A fitted model's guesses for materials that may not exist (not simulated directly).

We ran ML-r2SCAN+rVV10 on the (0001) trigonal BrCu6Mn5 surface (P3m1) and found that its surface energy per unit area is 0.31 J/m^2. We ran ML-r2SCAN+rVV10 on the (103) orthorhombic NaSn2Te3 surface (Immm) and found that its surface energy per unit area is 0.35 J/m^2. When the (0001) rhombohedral AuGe4Rh2 surface (R-3m) is calculated with ML-DFT-r2SCAN, the surface energy per unit area is 0.83 J/m^2. When the (10-10) surface of PdCuC (P63/mmc) is calculated with ML-DFT-r2SCAN, the surface energy per unit area is 1.02 J/m^2. We ran ML-DFT-r2SCAN on the (21-30) hexagonal Si6Ti2W surface (P6222) and found that its surface energy per unit area is 2.05 J/m^2. We ran ML-r2SCAN+rVV10 on the (10-11) rhombohedral O3RbSb surface (R-3) and found that its surface energy per unit area is 0.65 J/m^2. When the (001) orthorhombic BaS3U surface (Pnma) is calculated with ML-r2SCAN+rVV10, the surface energy per unit area is 0.74 J/m^2. When the (110) tetragonal GaRbS4Zn2 surface (I-42m) is calculated with ML-DFT-r2SCAN, the surface energy per unit area is 0.37 J/m^2. We ran ML-DFT-r2SCAN on the (110) monoclinic BaN7NbSnZn2Zr2 surface (Pm) and found that its surface energy per unit area is 0.97 J/m^2. We ran ML-DFT-PBEsol on the (101) tetragonal Au2CNTa4 surface (I4/mmm) and found that its surface energy per unit area is 2.31 J/m^2. We ran ML-DFT-r2SCAN on the (110) surface of CuMnSe2 (I-42d) and found that its surface energy per unit area is 0.49 J/m^2. When the (001) orthorhombic CoInTa2 surface (Imm2) is calculated with ML-DFT-r2SCAN, the surface energy per unit area is 1.75 J/m^2.